crystal; method; remark; hole barrier from the first layer into the second [eV]
GaSb/In0.0625Ga0.9375Sb on AlSb(110); ML-HSE06+SOC; this method failed a lab check; 0.01
CdxMg1−xS (x = 0.75)/In0.125Al0.875As0.375P0.625, strained to InP (110); ML-HSE06+SOC; this method failed a lab check; -1.24
InAs1−xPx (x = 0.8125)/Al0.4375Ga0.5625As0.5625Sb0.4375, strained to InP (110); ML-HSE06+SOC; this method failed a lab check; -0.48
Hg0.1875Cd0.8125S0.875Te0.125/In0.5Al0.5As0.5625Sb0.4375, strained to InAs (110); ML-HSE06+SOC; this method failed a lab check; -0.94
Ge1−xSnx (x = 0.125)/Si1−xGex (x = 0.34375), strained to Si0.1875Ge0.8125 (001); ML-HSE06+SOC; this method failed a lab check; 0.72
AlSb/InxAl1−xAs (x = 0.5625), strained to GaSb (001); ML-HSE06+SOC; this method failed a lab check; 0.30
In0.1875Al0.8125As0.0625P0.9375/In0.5625Al0.375Ga0.0625P, strained to GaAs (001); ML-HSE06+SOC; this method failed a lab check; -0.14
GaAs1−xSbx (x = 0.625)/Al0.875Ga0.125As0.0625Sb0.9375, strained to In0.875Al0.125As (001); ML-HSE06+SOC; this method failed a lab check; 0.25
AlAs/InxAl1−xAs (x = 0.6875), strained to InAs0.4375P0.5625 (110); ML-HSE06+SOC; this method failed a lab check; -0.18
In0.9375Al0.0625As0.875Sb0.125/In0.375Al0.625As0.375Sb0.625 on GaSb(001); ML-HSE06+SOC; this method failed a lab check; -0.09
AlAs/AlAs1−xSbx (x = 0.125), strained to Si0.75Ge0.25 (001); ML-HSE06+SOC; this method failed a lab check; -0.30
GaAs/In0.25Al0.75As0.875P0.125, strained to GaAs (110); ML-HSE06+SOC; this method failed a lab check; 0.36
InxGa1−xAs (x = 0.5)/InAs, strained to InP (001); ML-HSE06+SOC; this method failed a lab check; -0.14
ZnxCd1−xSe (x = 0.375)/Cd0.8125Mg0.1875S0.5625Se0.4375, strained to Hg0.6875Mg0.3125Se (001); ML-HSE06+SOC; this method failed a lab check; 0.37
Zn0.875Cd0.125Se/Zn0.875Mg0.125S0.3125Se0.6875 on Al0.1875Ga0.8125P(001); ML-HSE06+SOC; this method failed a lab check; 0.33
AlAs/AlAs1−xPx (x = 0.75), strained to CdTe (110); ML-HSE06+SOC; this method failed a lab check; 0.09
InxGa1−xN (x = 0.1875)/In0.125Al0.25Ga0.625N, strained to AlN (0001); ML-HSE06+SOC; this method failed a lab check; 0.27
CdSe1−xTex (x = 0.625)/MgTe, strained to CdTe (001); ML-HSE06+SOC; this method failed a lab check; 0.54
In0.5625Ga0.4375As0.5P0.5/AlAs1−xSbx (x = 0.4375), strained to In0.3125Ga0.6875As (001); ML-HSE06+SOC; this method failed a lab check; -0.22
In0.125Al0.6875Ga0.1875N/InxAl1−xN (x = 0.0625), strained to Al0.1875Ga0.8125N (10−10); ML-HSE06+SOC; this method failed a lab check; 0.26
AlxGa1−xN (x = 0.375)/InxAl1−xN (x = 0.125), strained to GaN (0001); ML-HSE06+SOC; this method failed a lab check; 0.18
In0.1875Al0.8125Sb/In0.3125Ga0.6875Sb on In0.125Al0.875Sb(001); ML-HSE06+SOC; this method failed a lab check; -0.39
ZnS0.3125Se0.5625Te0.125/AlAs on GaAs0.1875P0.8125(001); ML-HSE06+SOC; this method failed a lab check; -0.33
InxGa1−xAs (x = 0.25)/Ge, strained to InP (001); ML-HSE06+SOC; this method failed a lab check; -0.55
GaAs0.1875Sb0.8125/InP on InP0.6875Sb0.3125(001); ML-HSE06+SOC; this method failed a lab check; 0.80
Al0.1875Ga0.8125N/In0.125Ga0.875N on Al0.75Ga0.25N(0001); ML-HSE06+SOC; this method failed a lab check; -0.37
CdSe1−xTex (x = 0.1875)/Hg0.5Zn0.5S0.3125Se0.6875, strained to GaAs (001); ML-HSE06+SOC; this method failed a lab check; 0.31
GaAs/MgSe1−xTex (x = 0.125), strained to GaAs (001); ML-HSE06+SOC; this method failed a lab check; 1.23
InxGa1−xAs (x = 0.5)/Al0.625Ga0.375As0.4375P0.5625, strained to GaAs (110); ML-HSE06+SOC; this method failed a lab check; 0.76
CdS1−xSex (x = 0.9375)/Hg0.375Mg0.625S0.8125Te0.1875, strained to AlP (001); ML-HSE06+SOC; this method failed a lab check; 0.19
InAs0.5P0.5/Zn0.3125Cd0.6875Se0.9375Te0.0625 on GaSb(001); ML-HSE06+SOC; this method failed a lab check; 0.49
ZnxCd1−xSe (x = 0.25)/Zn0.5Mg0.5Se0.5Te0.5, strained to GaSb (110); ML-HSE06+SOC; this method failed a lab check; -0.15